Machine-learning estimates, not calculations

We ran ML-estimated r2SCAN+rVV10 on GaAs(110) (F-43m)/CaZrO3(010) (Pnma) and found that its ideal work of separation is 0.93 J m⁻². We ran ML-estimated r2SCAN+rVV10 on the interface between Ir(111) and calcium hexaboride-type LaB6(111) (remark: this method has passed no lab check, and failed one on pairs that react) and found that its ideal work of separation is 3.33 J m⁻².